Surrogate-model predictions

Compound & Space group & System & Method & Remark & Result \\
\hline
ZrO2 & P42/nmc & Zn migration by the interstitial mechanism, tetragonal, charge +2 & surrogate r²SCAN & - & migration barrier 1.68 eV \\
rutile SnO2 & P42/mnm & Mg on Sn's site next to interstitial Cl & ML-estimated HSE06 & - & binding energy (positive if they attract) (Fermi level at the conduction band's bottom) 1.73 eV \\
θ-Al$_2$O$_3$ & - & aluminum-vacancy-assisted migration of aluminum-site tungsten, q = -2 & ML-estimated r²SCAN & - & migration barrier 2.94 eV \\
zinc-blende ZnSe & - & Pd$_\text{i}$ diffusion, q = +1 & estimated HSE06 & - & migration barrier 0.32 eV \\
2H-AlN & - & complex formed by an oxygen atom occupying a nitrogen lattice site and a potassium atom occupying an aluminum lattice site & ML-predicted HSE06 & shallow levels aren't counted & transition level above valence band (+2/+1) 0.13 eV \\
monoclinic HfO2 & P21/c & Ba on Hf's site next to Be on Hf's site & estimated HSE06 & shallow levels aren't counted & transition level above valence band (0/-2) 1.44 eV \\
rutile TiO$_2$ & - & complex formed by a carbon interstitial and an iodine atom occupying an oxygen lattice site & ML-predicted HSE06 & - & binding energy (positive if they attract) (I_O(+1) + C_i(+2) → I_O–C_i(+3)) -0.05 eV \\
ZnTe & F-43m & Al on Zn's site next to B on Zn's site & surrogate HSE06 & shallow levels aren't counted & transition level above valence band (+2/0) 1.72 eV \\